Estimates, from a fitted model

# ML-estimated isotropic shear modulus [GPa]; ML-estimated Young's modulus [GPa]
Y5Ho3O12 (P1) | 66, 180
niobium aluminum carbide Nb3AlC2 | 134, 320
Ge5B6 | 108, 250
holmium lanthanum selenide Ho0.98La0.02Se0.91 | 36.1, 90
intermetallic ZrMo0.97Nb0.03Fe | 56, 160
zirconium tin germanide Zr2SnGe | 60, 160
intermetallic Ga2Ta | 75, 190
Rb3CsClF7 | 7.8, 21
cerium samarium oxide Ce0.69Sm0.31O1.9 | 78, 210
hafnium scandium carbide Hf0.2Sc0.8C0.87 | 110, 260
intermetallic LaAl0.14Ni4.86 | 60, 160
Mg0.982Fe0.018O2H2 | 37.4, 90
NbPdW | 85, 240
Ti3Si0.6Ge0.4C2 | 135, 320
NaSi0.31Ge0.69 | 12.2, 30
Bi4Eu3Br2ClO9 | 31.8, 80